Rough figures, taken from calculations and perturbed at random.

Using approximate r2SCAN (Ansatz, on VASP's structure), we find that the segregation energy from the bulk for substitutional Ga on Ge site 3 of plane 2, with 2 Ge and 2 Si nearest neighbors, in sample 2 of an amorphous Ti0.33(Si,Ge)0.67 contact to Si0.5Ge0.5 is about -0.3 eV.
Note on Si-site P at the junction of amorphous Ni0.50(Si,Ge)0.50 with Si0.5Ge0.5 (sample no. 4, layer 2, site no. 1, local environment: 3 Ge, 1 Si): segregation energy from the bulk with approximate r2SCAN (Ansatz, unrelaxed, cells: 2, k points: 3) is -1.02 eV.
With the approximate HSE06+SOC functional, the segregation energy from the bulk for silicon contacted by amorphous Ti0.50Si0.50 (sample 9) with In in place of Si at site 4 of plane 4 (4 neighboring Si atoms) works out to about -1.29 eV.
With exchange and correlation described by approximate r2SCAN (VASP, relaxed), the segregation energy from the bulk for Al for Si in the film (site 10, with 5 Pt as neighbours) at a contact of amorphous Pt0.50Si0.50 on Si, sample 3 is about -2.0 eV.
We report the approximate r2SCAN (VASP, relaxed, k points: 6) segregation energy from the bulk for substitutional Ga on Ge site 3 of plane 5, with 1 Ge and 3 Si nearest neighbors, in sample 4 of an amorphous Ti0.50(Si,Ge)0.50 contact to Si0.5Ge0.5 as -0.60 eV.
Next is the P impurity occupying Si site 2 in the amorphous Ti0.50Si0.50 contact film on Si (sample 8, neighbouring atoms: 2 Ti and 4 Si), where approximate HSE06 (VASP, unrelaxed, k points: 2) puts the segregation energy from the bulk at about 0.23 eV.
With approximate r2SCAN (VASP, relaxed, k points: 4), the segregation energy from the bulk for As for Si in plane 3 (site 1, with 4 Si as neighbours) at a contact of amorphous Ti0.33Si0.67 on Si, sample 2 is -0.14 eV.
The short answer is that the approximate r2SCAN (VASP, relaxed) segregation energy from the bulk for the phosphorus impurity occupying germanium site 4, surrounded by 2 Ti and 4 Ge atoms, in atomic layer 1 of the junction between Si0.5Ge0.5 and amorphous Ti0.50(Si,Ge)0.50 (sample 3) is -0.82 eV.
Next is silicon contacted by amorphous Pt0.50Si0.50 (sample 1) with In in place of Si at site 1 of plane 4 (4 neighboring Si atoms), where approximate r2SCAN (VASP, relaxed) puts the segregation energy from the bulk at about 0.25 eV.
Method: approximate HSE06+SOC; property: segregation energy from the bulk; structure: an amorphous Ti0.50Si0.50 contact on Si (sample 17) with B at void site 1 of the film, next to 1 Ti and 6 Si atoms; value: about -0.12 eV.
For the segregation energy from the bulk of P for Si in the film (site 1, with 2 Ti and 2 Si as neighbours) at a contact of amorphous Ti0.50Si0.50 on Si, wide sample 9, approximate HSE06+SOC yields -0.90 eV.
This section concerns Sb for Si in the film (site 4, with 7 Ti and 3 Si as neighbours) at a contact of amorphous Ti0.50Si0.50 on Si, sample 3, whose segregation energy from the bulk in approximate r2SCAN (VASP, unrelaxed) is about 0.63 eV.
The approximate r2SCAN (Ansatz, on VASP's structure, k points: 3) data give the segregation energy from the bulk for the Se-for-Si substitution at plane 5, site 8 (4-fold coordinated by Si) in wide sample 1 of the a-Ti0.50Si0.50-on-Si contact as -0.1 eV.
For silicon contacted by amorphous Ti0.50Si0.50 (sample 5) with B in place of Si at site 1 of plane 4 (4 neighboring Si atoms), the segregation energy from the bulk at the approximate r2SCAN (Ansatz, on VASP's structure, k points: 4) level of theory is about -1.1 eV.
